Estimated by a model fitted to DFT

Calculations on S on P's site next to Ti on Ga's site in zinc-blende GaP [F-43m] with estimated HSE06 yield a binding energy (positive if they attract) (Fermi level at the valence band's top) of -0.38 eV.

With ML-HSE06, we obtain for Re substituting for Mg next to interstitial Fe in MgO [Fm-3m] a pair binding energy at total charge +5 of -2.26 eV.

Calculations on a complex of the B-on-In substitution and Zr substituting for Ga at nearest-neighbour separation in In0.5Ga0.5As, with In and Ga in alternate (001) planes (the real alloy is mostly random) with estimated HSE06 yield a binding energy evaluated at mid-gap of 0.11 eV.

Calculations on substitutional Si on the Hf site immediately neighbouring a single Fe interstitial in HfSiO4 [I41/amd] with ML-estimated HSE06 yield a pair binding energy (Si_Hf(0) + Fe_i(+1) → Si_Hf–Fe_i(+1)) of 1.59 eV.